Surrogate-model predictions

We ran ML-predicted HSE06 on a pair made of substitutional Cl and substitutional Bi in elemental silicon (Si) (remark: shallow levels aren't counted) and found that its (+1/+2) thermodynamic transition level below the conduction band edge is 0.61 eV.